Surrogate-model predictions for materials that may not exist (not simulated directly):

We ran ML-r²SCAN+U+rVV10 shifted to the HSE06 gap on (H3O)Pd(AsF6)2F (Pnma, #62) and found that its ν_d is 54.8.
We ran ML-r²SCAN shifted to the HSE06 gap on InScO3 (Pnma, #62) and found that its ν_d is 34.4.
When Li2PbCdF6 (R3) is calculated with ML-r²SCAN shifted to the HSE06 gap + spin-orbit coupling, the ν_d is 38.7.
When Rb3AcSb2O6 (P-3m1, #164) is calculated with ML-r²SCAN shifted to the HSE06 gap, the ν_d is 22.7.
When ZnB11IF16 (C2/m) is calculated with ML-r²SCAN+rVV10 shifted to the HSE06 gap, the ν_d is 29.3.
When Tl2U2O7 (Imma, #74) is calculated with ML-r²SCAN shifted to the HSE06 gap, the ν_d is 17.1.
We ran ML-r²SCAN+U shifted to the HSE06 gap on AlCo(AsO3)2 (R-3, #148) and found that its ν_d is 33.3.
We ran ML-r²SCAN+rVV10 shifted to the HSE06 gap on U7Tl14ReO14F35 (C2/m) and found that its ν_d is 28.8.
When AcCrF6 (Fm-3m, #225) is calculated with ML-r²SCAN+U shifted to the HSE06 gap, the ν_d is 75.
We ran ML-r²SCAN+U shifted to the HSE06 gap on K2Co5Mo4O16Cl4 (P-1, #2) and found that its ν_d is 22.2.
When SFe2(PO4)2 (P21, #4) is calculated with ML-r²SCAN+U shifted to the HSE06 gap, the ν_d is 35.2.
When Li2BeGeO4 (I-4) is calculated with ML-r²SCAN shifted to the HSE06 gap, the ν_d is 63.
We ran ML-r²SCAN shifted to the HSE06 gap on Cs2AlH5 (P4/mmm) and found that its ν_d is 24.7.
We ran ML-r²SCAN+U shifted to the HSE06 gap on K2Nd3YV2O12 (Pm, #6) and found that its ν_d is 27.1.
When C10H16ClN3 (Cc, #9) is calculated with ML-r²SCAN+rVV10 shifted to the HSE06 gap, the ν_d is 29.3.
When LaCoB5O10 (P21/c) is calculated with ML-r²SCAN+U shifted to the HSE06 gap, the ν_d is 72.
We ran ML-r²SCAN+rVV10 shifted to the HSE06 gap on P4H14WN2S4 (P-1, #2) and found that its ν_d is 11.0.
When SrBa4S5 (C2/m) is calculated with ML-r²SCAN shifted to the HSE06 gap, the ν_d is 14.7.
When Tl3W2ZnF9 (P-3m1) is calculated with ML-r²SCAN+U shifted to the HSE06 gap, the ν_d is 16.0.
We ran ML-r²SCAN+rVV10 shifted to the HSE06 gap on Al4SnSe7 (Pc) and found that its ν_d is 12.5.
When CsKTeF6 (P3, #143) is calculated with ML-r²SCAN shifted to the HSE06 gap, the ν_d is 43.4.
When K3Na3Y2P4S16 (P2) is calculated with ML-r²SCAN+rVV10 shifted to the HSE06 gap, the ν_d is 18.9.
When NiAu2F8 (I-4, #82) is calculated with ML-r²SCAN shifted to the HSE06 gap, the ν_d is 25.3.
When BaCa2MnPHF4 (R-3m, #166) is calculated with ML-r²SCAN+U shifted to the HSE06 gap, the ν_d is 9.1.